{"formula": "BaZrN2", "sg": "P4/nmm", "case": "(0 0 1) surface plane, from the bulk band edges", "xc": "ML-hybrid DFT (HSE06)", "ionization potential (IP) [eV]": 2.53}